Estimates from a network trained on simulations for real and hypothetical materials (not simulated directly):

Compound, Space group, System, Theory, Remark, Result
Mg2CN2Cl, R-3m, -, ML-r2SCAN, -, bulk modulus K 65 GPa
LaDyO2Cl2, P21/m, (10-1) face, ML-r2SCAN+rVV10, 4f levels left out, ionization potential (IP) 6.95 eV
Rb2Bi2ZnSe5, Pnma, -, ML-r2SCAN+rVV10, -, m_e* 0.38 m0
"interface of GaAsSb (31.25% Sb) with Zn0.125Cd0.25Mg0.625Se, coherently strained to (001)-oriented In0.9375Ga0.0625P", -, -, ML-HSE06 + SOC, this method failed a lab check, band offset CBM(Zn0.125Cd0.25Mg0.625Se) − CBM(GaAs0.6875Sb0.3125) 0.25 eV